A fitted model's guesses for possibly hypothetical materials (not simulated directly)

At the ML-RPBE level, TaNbC2(31-1) surface in C2/m shows an E_ads of CO (RPBE) of -0.63 eV.

At the ML-HSE06 with spin–orbit coupling level, the InxGa1−xAs (x = 0.1875)/AlAs1−xSbx (x = 0.125) heterojunction (substrate: ZnSe(001)) (remark: this method failed a lab check) shows a valence-band offset (In0.1875Ga0.8125As minus AlAs0.875Sb0.125) of 0.35 eV.

According to ML-r2SCAN+rVV10, a film of trigonal SiTe2(0001) on tetragonal CuGaSe2(101) (remark: this method failed a lab check) has an ideal work of separation of 0.27 J/m^2.

According to ML-HSE06, Mg2(NH2)Br3 in C2 has a predicted band gap of 5.30 eV.

According to ML-r2SCAN, Zr4Ti2Ga2Co2Pb in C2/m has a heat of formation of -0.40 eV atom⁻¹.

At the ML-r2SCAN level, Y5SnS4 in I4/m shows a predicted band gap of 0.00 eV.

At the ML model of the study of adsorption in HSE06 (starting from r2SCAN+rVV10's structures) level, the (001) surface of CuN2O6 in P2/c shows an E_ads of H2O (HSE06) of -0.41 eV.

According to ML-r2SCAN with HSE06's shift, a-Si0.71Pb0.29O1.71 (remark: a learned potential made the glass; this method failed a lab check) has a predicted optical band gap Eg from the Tauc plot of 4.53 eV.

According to ML-r2SCAN+rVV10, Ra3Mg2SnTe13 in Pnma (temperature: 300) has a mean κ_lat at 300 K with no phonon–isotope scattering (r2SCAN phonon BTE) of 0.43 W/m-K.

According to ML-r2SCAN, largely disordered Zr3Ir on amorphous Al2O3 with 7 O/nm² between them (remark: a learned potential made the glass) has a work of adhesion Wad for rigid separation of 2.96 J/m^2.

At the ML-r2SCAN level, BaRhBiSe6 in P312 shows a heat of formation of -0.75 eV atom⁻¹.

According to ML-r2SCAN, Sm2Pt9Al3 in C2/c has a bare plasma frequency ωpl of 2.78 eV.

At the ML-r2SCAN+rVV10 level, amorphous Al49B26Y25 oxynitride with 30% N (remark: a learned potential made the glass) shows a formation energy per atom of -2.64 eV atom⁻¹.

According to ML-r2SCAN, Cs2Ca3(SO4)4 in P21/c has a heat of formation of -2.30 eV atom⁻¹.

At the ML-r2SCAN level, a film of YH2 on β-Ga2O3(100) shows a γ_int of -3.72 J/m^2.

At the ML-r2SCAN level, Sc7O6N3 in P-31m shows a high-frequency dielectric constant ε∞ (r2SCAN) of 5.81.

At the ML-r2SCAN+rVV10 level, YBi3Se6 in R-3m shows a bulk modulus of 32.8 GPa.

At the ML-r2SCAN+rVV10 level, a film of cubic BP(110) on orthorhombic RuSb2(010) (remark: this method failed a lab check) shows an ideal work of separation of 1.37 J/m^2.

According to ML-r2SCAN+rVV10 with HSE06 band edges, orthorhombic YBO3(100) covered by trigonal CaMg2As2(10-11) has a valence-band offset (CaMg2As2 minus YBO3) of 3.77 eV.

According to ML-r2SCAN, NiGe(100) surface in P-43m has a surface formation energy of 0.81 J/m^2.

At the ML-r2SCAN level, amorphous Mg63As19Ti18 oxide (remark: a learned potential made the glass) shows a static dielectric constant of 12.4.

According to ML-r2SCAN+U, NaFeO2(11-20) surface in R-3m (from the bulk band edges) has a valence band maximum below the vacuum level of 4.68 eV.

According to ML-r2SCAN, Nb2CoAu in P4/nmm has a heat of formation of -0.08 eV atom⁻¹.

According to ML-r2SCAN on a learned potential's paths, Al vacancy diffusion in Al7In6N13 in F-43m (ion charge: 3, path: the easiest) has an Em of 3.04 eV.

At the ML-r2SCAN+rVV10 level, Na6Pu3SbP2Se12 in P2/m shows a conduction-band effective mass of 10.1 m0.

According to ML-r2SCAN, LaMn2GaHg2F14 in Cm has a conduction-band effective mass of 0.65 m0.

According to ML-r2SCAN with HSE06's shift, a-Si0.69Y0.2Zr0.11O1.9 (remark: a learned potential made the glass; this method failed a lab check) has a predicted optical band gap Eg from the Tauc plot of 6.00 eV.

At the ML-r2SCAN level, Nb3Os on top of amorphous Al2O3 (remark: a learned potential made the glass) shows a work of adhesion Wad for rigid separation of 2.80 J/m^2.

At the ML-r2SCANh level, BaZr3O4N2 in C2/m (remark: without LO-TO splitting) shows a maximum zone-center phonon frequency (no LO-TO splitting) of 809 cm-1.

According to ML-r2SCAN+rVV10, P4/mmm BaNb4O6(001) on I-42d SiO2(110) (remark: this method failed a lab check) has an ideal work of separation of 1.81 J/m^2.

At the ML-r2SCAN+rVV10 with HSE06 band edges level, a Mo(110) coating on Sn-terminated SrSnO3(010) shows a Schottky barrier Φn of 0.22 eV.

At the ML-r2SCAN level, Ti15Co12Cu8Ag3Au6 in P4/mmm shows a heat of formation of -0.28 eV atom⁻¹.